formula, space group, theory, result
ZnInO2, R-3m, ML-r²SCAN, shear modulus 40 GPa
C13H14As2O5S, P-1, ML-HSE, predicted band gap 4.0 eV